In place of calculations or measurements, all entries below give a machine-learned model's estimate of what the named method would yield. Some random noise has been added.

Within the estimated r2SCAN+rVV10 approximation, the film-substrate work of separation (including relaxation, with the impurity remaining on the surface where it is more stable) for Sn(100) bonded to antifluorite-type Li2O(111) with an amount of C equivalent to 2/3 ML in between (remark: this method failed a lab check: a work of adhesion's change between two substrates) takes the value about 0.5 J/m2.
Based on estimated r2SCAN+rVV10, the relaxed separation work (lower of the values for leaving the impurity on the film or on the substrate) for the CuAu(101)/molybdenum disilicide-type WSi2(101) interface with 1/3 ML of S (remark: this method has passed no lab check, and failed one on pairs that react) is estimated at 1.3 J/m².
The estimated r2SCAN+rVV10 functional places the work of adhesion (energy per area to part the interface into relaxed surfaces, leaving the impurity where the energy is lower) for the Al(111)/MgB-ended aluminium diboride-type MgB2(10-14) interface after the addition of F at an areal density of 7.8 nm^-2 (remark: this method has passed no lab check, and failed one on pairs that react) at 1.0 J/m².
The estimated r2SCAN+rVV10 data give the work of separation (relaxed separated slabs minus the joined interface, per unit area, with the impurity on its preferred side) for Ca(111) deposited over Al at 1.67 monolayer coverage on ScB2(10-11) (aluminium diboride structure) (remark: this method has passed no lab check, and failed one on pairs that react) as 1.8 J/m2.
According to estimated r2SCAN+rVV10, the relaxed adhesion energy (work per area to split the interface, minimized over which surface keeps the impurity) for a film of Na(110) on baddeleyite-type ZrO2(111) with an amount of Ti equivalent to 1.62 ML at the interface (remark: this method failed a lab check: a work of adhesion's change between two substrates) equals about 1.2 J/m².
Estimated r2SCAN+rVV10 | an overlayer of Cu(111) on MoSi-ended A15-type Mo3Si(001) with 0.59 ML of H at the buried interface (remark: this method has passed no lab check, and failed one on pairs that react) | relaxed work of adhesion | 2.34 J/m2
The table lists the estimated r2SCAN relaxed interfacial work of separation for a layer of Cu(111) on a substrate of Li2SiO3(100) (lithium metasilicate structure) with 2.7e14 H atoms per square centimetre sandwiched between them (remark: not checked against measurements) as 0.3 J/m2.
Note on HfN(001) (rock salt structure) coated with NiAl(110), with S at 0.31 monolayer coverage at the boundary (remark: this method has passed no lab check, and failed one on pairs that react): relaxed separation work with estimated r2SCAN+rVV10 is 1.5 J/m2.
